Estimated by a model fitted to DFT

BST50 (110) [I4mm] [perovskite (100)]/strontium titanate (100) [Pm-3m] interface by estimated r2SCAN+rVV10 → work per unit area to separate the interface into two free surfaces 2.93 J/m^2
titanium nitride (001)/yttrium hexaboride (111) (calcium hexaboride type) interface by estimated r2SCAN+rVV10 (remark: this method has passed no lab check, and failed one on pairs that react) → reversible work per unit area to separate the interface into two free surfaces 1.28 J/m^2
lanthanum (111)/nickel monosilicide (011) (MnP type) interface by estimated r2SCAN+rVV10 (remark: this method has passed no lab check, and failed one on pairs that react) → reversible work per unit area to separate the interface into two free surfaces 3.13 J/m^2
tantalum diantimonide (10-1) [C2/m]/cadmium (10-10) [P63/mmc] interface by estimated r2SCAN+rVV10 → work per unit area to separate the interface into two free surfaces 0.96 J/m^2
Fddd TiSi2(010) on P-3m1 SnS2(0001) by estimated r2SCAN+rVV10 (remark: this method failed a lab check: work of separation) → work per unit area to separate the interface into two free surfaces 1.67 J/m^2
palladium (100) [Fm-3m]/ZrRh3 (110) [Pm-3m] interface by estimated r2SCAN+rVV10 → work per unit area to separate the interface into two free surfaces 4.44 J/m^2
Ti3Se4 (11-20) [P63/m]/thorium (100) [Fm-3m] interface by estimated r2SCAN+rVV10 → work per unit area to separate the interface into two free surfaces 1.75 J/m^2
R-3 ZnSnF6(01-12) on P2/c YTaO4(001) by estimated r2SCAN+rVV10 → work per unit area to separate the interface into two free surfaces 1.18 J/m^2
iridium oxide (100) [P42/mnm]/LaRh2 (110) [Fd-3m] interface by estimated r2SCAN+rVV10 → work per unit area to separate the interface into two free surfaces 4.02 J/m^2
Fm-3m YB12(111) on P-31c Ti3O(10-10) by estimated r2SCAN+rVV10 → work per unit area to separate the interface into two free surfaces 5.28 J/m^2
aluminum antimonide (111)B [F-43m]/germanium telluride (111) [Fm-3m] interface by estimated r2SCAN+rVV10 → work per unit area to separate the interface into two free surfaces 0.94 J/m^2
hafnium dihydride (112) [I4/mmm]/titanium trialuminide (001) [I4/mmm] interface by estimated r2SCAN+rVV10 → work per unit area to separate the interface into two free surfaces 2.44 J/m^2
ruthenium dioxide (110) [P42/mnm]/HfIr3 (100) [Pm-3m] interface by estimated r2SCAN+rVV10 → work per unit area to separate the interface into two free surfaces 3.62 J/m^2
Fm-3m Cu(100) on P-3m1 CaMg2N2(0001) by estimated r2SCAN+rVV10 (remark: this method failed a lab check: work of separation) → work per unit area to separate the interface into two free surfaces 1.34 J/m^2
niobium (110) [Im-3m]/Ga7Te10 (01-12) [R32] interface by estimated r2SCAN+rVV10 (remark: this method failed a lab check: work of separation) → work per unit area to separate the interface into two free surfaces 2.44 J/m^2
gallium germanium telluride (0001) [R-3m]/potassium iodide (110) [Fm-3m] interface by estimated r2SCAN+rVV10 → work per unit area to separate the interface into two free surfaces 0.17 J/m^2
Pm-3m MgAu(110) on P4/mmm NbIr(101) by estimated r2SCAN+rVV10 → work per unit area to separate the interface into two free surfaces 2.95 J/m^2
beryllium (10-11) [P63/mmc]/platinum (100) [Fm-3m] interface by estimated r2SCAN+rVV10 → work per unit area to separate the interface into two free surfaces 5.42 J/m^2
YPt2 (110) [Fd-3m]/thulium (0001) [P63/mmc] interface by estimated r2SCAN+rVV10 → work per unit area to separate the interface into two free surfaces 3.82 J/m^2
lead sulfide (100) [Fm-3m]/cadmium selenide (100) [F-43m] interface by estimated r2SCAN+rVV10 → work per unit area to separate the interface into two free surfaces 0.58 J/m^2
Zr5Al3C (0001) [P63/mcm]/dinickel boride (110) [I4/mcm] interface by estimated r2SCAN+rVV10 → work per unit area to separate the interface into two free surfaces 4.14 J/m^2
PdCu3 (110) [Pm-3m]/TaRuSb (110) [F-43m] interface by estimated r2SCAN+rVV10 (remark: this method failed a lab check: work of separation) → work per unit area to separate the interface into two free surfaces 3.28 J/m^2
tantalum triselenide (001) [P21/m]/copper monotelluride (001) [Pmmn] interface by estimated r2SCAN+rVV10 → work per unit area to separate the interface into two free surfaces 0.29 J/m^2
FeAl6 (111) [Cmcm]/titanium monosilicide (210) [Pnma] interface by estimated r2SCAN+rVV10 → work per unit area to separate the interface into two free surfaces 2.62 J/m^2